Estimates for ideal, clean interfaces

compound; theory; remark; ideal work of separation [J m-2]
Fd-3m LaPt2(110) on F-43m ScPtSb(110); ML-estimated r²SCAN+rVV10; this method failed a lab check: work of separation; 2.3
Pm-3m HoHg(111)/Fd-3m YIr2(111); ML-estimated r²SCAN+rVV10; -; 3.9
P2_13 RhSi(110)/R-3m CuInO2(01-12); ML-estimated r²SCAN+rVV10; this method failed a lab check: work of separation; 1.5
I4/mcm Ta5Si3(110)/I4_1/a HfGeO4(001); ML-estimated r²SCAN+rVV10; this method failed a lab check: work of separation; 2.5
I-42d CuInTe2(103)/F-43m InAs(110); ML-estimated r²SCAN+rVV10; -; 0.7
Fm-3m Rh2P(100) on F-43m ZnS(110); ML-estimated r²SCAN+rVV10; this method failed a lab check: work of separation; 2
P6_3/mmc Ti(10-10)/Fm-3m Cu(111); ML-estimated r²SCAN+rVV10; -; 3.8
P63/mmc PtSn(10-11) on I4/mmm Pr2O2Te(101); ML-estimated r²SCAN+rVV10; this method failed a lab check: work of separation; 1.6